Predictions of a model fitted to DFT for possibly hypothetical materials:

When Hf2Si on an AlGaAs2(001) substrate is calculated with ML-r2SCAN meta-GGA, the interface energy is 0.60 J/m^2. We ran ML-HSE06 hybrid DFT on NaAlP2S6 (C2/m) and found that its ΔH_f is -0.74 eV atom⁻¹. When iodine replacing oxygen (IO) in sillenite-type bismuth silicon oxide (Δμ at the growth limit of lowest defect ΔH_f) is calculated with ML-r2SCAN with HSE06 band edges (remark: further charges may be stable), the defect formation enthalpy with the Fermi energy at midgap is 2.19 eV. When KNb2PS10 (Pc) is calculated with ML-HSEsol (remark: without LO-TO splitting), the highest-frequency Γ mode without LO–TO splitting is 629 cm^-1. When the β-Al1.25In0.25Ga0.5O3/β-(AlxGa1−x)2O3 (x = 0.75) heterojunction grown on β-Al1.25In0.5Ga0.25O3(−201) is calculated with an ML model of a dielectric-dependent hybrid + spin-orbit coupling (remark: this method failed a lab check), the VBO (β-Al1.25In0.25Ga0.5O3 − β-Al1.5Ga0.5O3) is 0.23 eV. When orthorhombic Rb2LiAsS4 (Fddd) (temperature: 300) is calculated with ML-r2SCAN+rVV10, the isotope-pure κ_ph at T = 300 K, averaged over directions (BTE, r2SCAN) is 0.53 W/mK. When phosphorus replacing sulfur (PS) in monoclinic Cs2Ag4S3 (C2/m) (Δμ at the growth limit of lowest defect ΔH_f) is calculated with ML-r2SCAN with HSE06 band edges (remark: further charges may be stable), the defect formation enthalpy with the Fermi energy at midgap is 2.06 eV. When CuTaO3F (P-1) is calculated with ML-r2SCAN meta-GGA, the electron effective mass is 13.7 m₀.